Machine-learning estimates for materials that may not exist (not first-principles results).

a-Si$_{24.7}$Al$_{15.1}$O$_{36.1}$N$_{24.1}$ by ML-r²SCAN+rVV10 (remark: a learned potential made the glass) -> Young's modulus E 161 GPa
film of Pd(001) on ZnF$_2$(110) by ML-r²SCAN+rVV10 with HSE06 band edges -> φ$_{Bn}$ 1.85 eV
film of Pb(111) on ZrSi$_2$(001) by ML-r²SCAN+rVV10 (remark: this method failed a lab check) -> work of separation W$_{sep}$ 1.20 J m-2
a-Hf$_{18.8}$Al$_{13.4}$La$_4$O$_{63.8}$ by ML-r²SCAN+rVV10 (remark: a learned potential made the glass) -> Young's modulus E 138 GPa
a-Si$_{21.6}$Mg$_{18.8}$Sr$_{5.5}$O$_{27}$N$_{27}$ by ML-r²SCAN (remark: a learned potential made the glass) -> static dielectric constant 10.0
Sr$_3$Al$_2$As$_4$ (space group Pnnm) by ML-HSE06 -> predicted E$_{gap}$ 1.35 eV
a-Si$_{27.5}$Na$_{11.8}$O$_{60.8}$ by ML-r²SCAN+rVV10 (remark: a learned potential made the glass) -> ΔE$_{form}$ -2.83 eV per atom
calcium magnesium nitride (CaMg$_2$N$_2$) (space group P$\bar{3}$m1), $\mathrm{Ge_{N}}$ center, in the growth that favours it most by ML-r²SCAN with HSE06 band edges (remark: further charges may be stable) -> formation energy (E$_F$ = E$_g$/2) 4.65 eV
TaB$_2$(10$\bar{1}$1)/RbO(011) by ML-r²SCAN+rVV10 (remark: this method failed a lab check) -> work of separation W$_{sep}$ 0.48 J m-2
amorphous Ba65Ti35 oxide by ML-r²SCAN with HSE06's shift (remark: a learned potential made the glass; this method failed a lab check) -> predicted optical band gap E$_g$ from the Tauc plot 4.65 eV
Fm-3m NbC(100) on P21/c TaON(100) by ML-r²SCAN+rVV10 (remark: this method failed a lab check) -> work of separation W$_{sep}$ 1.42 J m-2
Nd$_2$CuTiO$_6$ (space group R$\bar{3}$) by ML-r²SCAN -> Tr(κ$_L$)/3 of the isotopically pure material at 300 K (BTE, r2SCAN functional) 2.12 W/(m·K)
CaTiBi (space group I4/mmm), (112) facet by ML-r²SCAN -> workfunction 3.51 eV
amorphous Si93Ta7 oxynitride with 6% N by ML-HSE06 (remark: a learned potential made the glass) -> predicted E$_{gap}$ (incl. tail states) 4.62 eV
CsNa2Te9Ir8 (space group P42/mnm) by ML-r²SCAN -> resistivity ρ at 300 K 118 uOhm cm
La$_2$Pd (space group Pnma), (121) facet by an ML model of the study of adsorption in HSE06 (starting from r²SCAN's structures) -> E$_{ads}$(S) from HSE06 -3.65 eV
RaCdSbH (space group P4/nmm) by ML-r²SCAN -> high-frequency dielectric constant ε$_∞$ (r2SCAN) 9.8
NiIr$_2$S$_5$ (space group Cmc2$_1$) by ML-r²SCAN+U -> heat of formation -0.44 eV per atom
I4/mmm Sr4As2O(001) on P21/m ZrS3(001) by ML-r²SCAN+rVV10 (remark: this method failed a lab check) -> work of separation W$_{sep}$ 0.59 J m-2
Ba$_2$Cu$_2$MgF$_{12}$ (space group P$\bar{1}$), (1$\bar{1}$0) facet, from the bulk band edges by ML-HSE06 -> ionization potential 9.71 eV
interface of Ca$_{0.5}$Pb$_{0.5}$HfO$_3$ with Ba$_{0.5}$Pb$_{0.5}$Hf$_{0.5}$Ti$_{0.5}$O$_3$, coherently strained to (001)-oriented LaScO$_3$ by an ML model of a dielectric-dependent hybrid + spin-orbit coupling (remark: this method failed a lab check) -> valence-band offset (Ca$_{0.5}$Pb$_{0.5}$HfO$_3$ minus Ba$_{0.5}$Pb$_{0.5}$Hf$_{0.5}$Ti$_{0.5}$O$_3$) 0.48 eV
amorphous Cu47Ti15Ni22Si16 by ML-r²SCAN (remark: a learned potential made the glass) -> ΔE$_{form}$ -0.21 eV per atom
HfTe$_2$ contact to 1L SnO by ML-r²SCAN+rVV10 -> work per unit area to rigidly separate the interface 0.20 J m-2
AgBi$_2$S$_3$Cl (space group P2/m) by ML-r²SCAN -> electron band mass 0.30 m_0